Crystal  Space group  System  Theory  Remark  Result
(310)-oriented MgSi₂B₁₂ surface  Pnma  from the bulk band edges  ML-DFT-HSE06  -  IP 5.60 eV
interface of InP with Cd₀.₃₁₂₅Mg₀.₆₈₇₅S₀.₄₃₇₅Se₀.₅₆₂₅ on a (001) InP substrate  -  -  ML-HSE06 + SOC  this method failed a lab check  Ev(first layer) - Ev(second layer) 1.13 eV
LaLiO₂  R32  -  ML-r²SCAN, quasi-harmonic to first order  -  r2SCAN-calculated average linear thermal expansivity at T = 300 K 11.7 10⁻⁶/K
Sn₈Ge₈TeSe₁₄O  P-1  (Te_Se + Se_Te) defect complex, charge: 0  ML-r²SCAN+rVV10  -  formation energy of a close antisite pair -0.05 eV
interface of BiInO₃ with SrSnO₃ on a (001) PbHfO₃ substrate  -  -  an ML model of a dielectric-dependent hybrid + SOC  this method failed a lab check  Ev(first layer) - Ev(second layer) 1.34 eV
bilayer In2Te5 (group 15)  -  -  ML-r²SCAN+rVV10  this method failed a lab check  interfacial work of separation 0.283 J/m^2
LuAsO4  C2/c  As on Lu's site  ML-DFT-HSE06  further charges may be stable  (−1/0) charge transition level above the VBM 4.49 eV
Rb2AgFeF6  Fm-3m  (100) surface  ML-r²SCAN+U  -  IP 4.93 eV